Neural-network predictions for materials that may not exist

silver cadmium indium sulfide (AgCd2InS4) in I-42m, substitutional Sr on the Ag site, in the growth that favours it most / ML-r2SCAN+rVV10 with HSE06 band edges (remark: further charges may be stable) / formation energy (E_F = E_g/2) 1.0 eV
Na2Nd7V3O22 in P21/c, (11-1) surface / ML-r2SCAN+U+rVV10 (remark: 4f levels left out) / valence band maximum below the vacuum level 5.5 eV
melt-quenched amorphous Al-Y-Si-O (cation ratio Al:Y:Si = 47:36:17) / ML-r2SCAN+rVV10 (remark: a learned potential made the glass) / elastic modulus 114 GPa
Pt (100) on LaYO3 (001) / ML-r2SCAN+rVV10 (remark: this method failed a lab check) / work of separation per unit area 2.1 J/m²
melt-quenched amorphous Hf-Lu-Si-O (cation ratio Hf:Lu:Si = 61:20:19) / ML-r2SCAN+rVV10 (remark: a learned potential made the glass) / ΔE_f -3.6 eV atom⁻¹
double-layer HfThTe4 / ML-r2SCAN+rVV10 (remark: this method failed a lab check) / separation energy per unit area 0.28 J/m²
Na4Sr6Pu2F25 in Cm / ML-r2SCAN meta-GGA / effective hole mass 33 m0
vanadium arsenide (V5As4) in P4/ncc, (001) surface / ML-r2SCAN meta-GGA / E_ads(N) from r2SCAN -0.7 eV